Machine-learning estimates, not calculations

Rh(111) on Li-ended LiAlO2(101) (γ-LiAlO2 structure) / ML-predicted r2SCAN+rVV10 (remark: this method failed a lab check: a work of adhesion's change between two substrates) / ideal work of separation (W_sep): 0.8 J m⁻²